These calculated values have been blurred a little, so none is exact

formula  space group  case  method  remark  result
monoclinic HfO2  P21/c  La on Hf's site next to Mg on Hf's site  approximate HSE06  -  Eb (energy released on pairing) for (La_Hf–Mg_Hf)⁻³ from La_Hf⁻¹ + Mg_Hf⁻² -0.18 eV
corundum (aluminum oxide)  -  complex formed by a Cl dopant on an O site and a Zr dopant on an Al site  approximate HSE06  Cl_O–Zr_Al(-1) has rearranged away from the named sites; the host may rearrange around Cl_O–Zr_Al(-1)  (0/-1) CTL above the VBM 7.41 eV
diamond cubic Si  Fd-3m  Al on Si's site next to interstitial H  approximate HSE06  -  Eb (energy released on pairing) for neutral pair from neutral constituents 1.53 eV
zincblende gallium arsenide  -  migration of the Al_Ga–v_Ga pair, -3 charge state  approximate r²SCAN  -  migration barrier in all three dimensions 2 eV